Q: What does ML-r2SCAN+rVV10 give for the (0001) surface of TcHg7GePt6C6 (space group R3)?
A: The specific surface energy is 0.5 J/m2.

Task: estimate the ML-DFT (r2SCAN) result for the (010) facet of Er2PtCu (space group Pmc21).
Answer: specific surface energy 1.3 J/m2

Q: What does ML-DFT (r2SCAN) give for the (010) facet of Rb4TaInSe6 (space group Cmm2)?
A: The specific surface energy is 0.2 J/m2.

Q: What does ML-DFT (r2SCAN) give for the (111) surface of ScVAu4 (space group P4/mmm)?
A: The specific surface energy is 1.4 J/m2.